Surrogate-model predictions

| crystal | functional | remark | interfacial work of separation [J/m2] |
|---|---|---|---|
| cubic Mo3Si (111) on top of hexagonal Re (0001) | surrogate r2SCAN+rVV10 | - | 4.74 |
| Fm-3m Al(110) on Fm-3m BaTe(100) | surrogate r2SCAN+rVV10 | this method failed a lab check: work of separation | 0.5 |
| CsCl-type NdHg (100) on top of hexagonal Ti2AlC (0001) | surrogate r2SCAN+rVV10 | - | 3.07 |
| P63/mmc Pt2B(0001) on I41/amd TiO2(101) | surrogate r2SCAN+rVV10 | this method failed a lab check: work of separation | 1.01 |
| cubic Ta3Al2C (110) on top of antiperovskite Ti3AlN (110) | surrogate r2SCAN+rVV10 | - | 4.59 |
| Fm-3m SrS(100) on Fm-3m Rb2Te(111) | surrogate r2SCAN+rVV10 | - | 0.21 |
| fcc Ac (100) on top of hexagonal Hf (0001) | surrogate r2SCAN+rVV10 | - | 2.31 |
| C2/m CuAl(001) on I4/mmm SnF4(001) | surrogate r2SCAN+rVV10 | this method failed a lab check: work of separation | 1.68 |
| I4/mcm Hf2Ge(112) on Fd-3m SrPd2(111) | surrogate r2SCAN+rVV10 | - | 3.06 |
| cubic V3Ge (100) on top of C15 NdPt2 (100) | surrogate r2SCAN+rVV10 | - | 3.64 |
| 1:2 ordered perovskite Ba3MgNb2O9 (01-11) on top of hexagonal MoSe2 (0001) | surrogate r2SCAN+rVV10 | - | 0.5 |
| tetragonal MnGa (001) on top of cubic SrHg (100) | surrogate r2SCAN+rVV10 | - | 2.31 |
| cubic Co2MnSi (110) on top of cubic Rb2S (110) | surrogate r2SCAN+rVV10 | this method failed a lab check: work of separation | 0.96 |
| orthorhombic HfSi (001) on top of monoclinic Y2Si2O7 (110) | surrogate r2SCAN+rVV10 | this method failed a lab check: work of separation | 1.27 |
| film of Pb (111) on Na2O (110) | surrogate r2SCAN+rVV10 | this method failed a lab check: a work of adhesion's change between two substrates | 0.82 |
| cubic LaH2 (111) on top of hexagonal AuSn (10-10) | surrogate r2SCAN+rVV10 | - | 1.52 |